Estimated by a model fitted to DFT

formula & space group & case & theory & result \\
\hline
monoclinic hafnia & - & defect pair of a Cu interstitial and a H interstitial & estimated HSE06 & complex binding energy (energy released on pairing) for Fermi energy at the conduction band edge 0.15 eV \\
ZrO$_2$ (zirconium dioxide) & P4$_2$/nmc & Sb interstitial migration, tetragonal, 5+ charge state & ML-r2SCAN & migration barrier 2.86 eV \\
rhombohedral perovskite LAO & - & defect pair of a W dopant on an Al site and an O-site vacancy & ML-predicted HSE06 & complex binding energy (energy released on pairing) for (W$_{Al}$-V$_{O}$)$^{0}$ from W$_{Al}^{0}$ + V$_{O}^{0}$ 1.15 eV \\
SiC (silicon carbide) & P6$_3$mc & As interstitial migration, 4H, 3+ charge state & ML-r2SCAN & migration barrier 2.6 eV \\